- a-(Ga₂O₃)₀.₃₅₂(In₂O₃)₀.₂₈₇(WO₃)₀.₃₆₁: ML-r2SCAN with HSE06's shift (remark: a learned potential made the glass; this method failed a lab check) estimated Tauc gap 3.80 eV
- ordered Cd₀.₇₅Mg₀.₂₅Te (space group I4̄2m), Te on the Cd site: ML-DD-RSH-CAM (remark: further charges may be stable) transition level above valence band (+1/0) 0.75 eV
- Fe3Sn3Pt16 (space group Imma), (012) surface: an ML model of the study of adsorption in HSE06 (starting from r2SCAN's structures) adsorption energy of S by HSE06 -1.64 eV
- InNi₂Ho₂ (space group P4/mbm): ML-r²SCAN plasma frequency 3.90 eV
- Sc2O2Te (space group C2/c), (111) surface: ML-r²SCAN ionization potential 4.75 eV
- Sn₂Mg₃O₇ (space group Cmc2₁): ML-r²SCAN hole mass 6.2 m_e
- Mo₂Sr₃O₉ (space group P2₁/m), (010) surface plane, from the bulk band edges: ML-r²SCAN ionization potential 6.73 eV
- Fe (110)/HgCdTe₂ (100) [zincblende (110)] stack: ML-r2SCAN+rVV10 (remark: this method failed a lab check) work of separation 1.88 J/m²
- monolayer MoS2 on ZrSiSe: ML-r2SCAN+rVV10 unrelaxed work of separation 0.29 J/m²
- tristrontium tungstate (Sr₃WO₆) (space group P1), (111) surface plane: ML-r2SCAN+U ionization potential 4.77 eV
- ZnAu₂S₄O₁₆ (space group C2/m): ML-r²SCAN mean electron effective mass 7.5 electron masses
- Ru₄CaAs₂ (space group P4₂/mnm), (211) surface plane: ML-BEEF-vdW, on RPBE's structures adsorption energy of H by BEEF-vdW -0.72 eV
- VN (100)/GaTe (201̄) stack: ML-r2SCAN+rVV10 (remark: this method failed a lab check) work of separation 0.43 J/m²
- NbCr2 on 4H-SiC(000-1): ML-r2SCAN with HSE06 band edges (remark: this method failed a lab check) electron barrier 1.47 eV
- V2Tc (space group P42/mmc), (112) surface: ML-r2SCAN+rVV10 surface energy 3.60 J/m²
- AlZnAsS (space group R3m), Li substituting for Zn: ML-r2SCAN with HSE06 band edges (remark: further charges may be stable) transition level above valence band (0/-1) 0.29 eV
- a-HfO₂–Pd₃Lu interface: ML-r²SCAN (remark: a learned potential made the glass) unrelaxed work of separation 2.19 J/m²
- Cu₄NbBa₃GeO₁₁ (space group P3m1): ML-r2SCAN+rVV10, from the Fermi surface mean plasma frequency 1.12 eV
- Ag₂GeS₃ (space group Cmc2₁), Ga substituting for Ge: an ML model of the study of a defect (r2SCAN, against HSE06's band edges) (remark: further charges may be stable) defect's formation energy in mid-gap, under the growth that favours it 0.33 eV
- Nb₂BaKO₆ (space group Fm3̄m), (100) surface plane: ML-r²SCAN work function 1.95 eV
- AlBiCTe (space group P4₁): ML-r²SCAN static dielectric constant 22.1
- AgNa₃O₂ (space group Ibam), F substituting for O: ML-HSE (remark: further charges may be stable) transition level above valence band (0/-1) 1.93 eV
- FeSeF₇ (space group R3̄m): ML-r2SCAN+U hole mass 2.97 m_e
- Ti₄SiB (space group P4/mcc), (111) surface plane: ML-r²SCAN work function 3.58 eV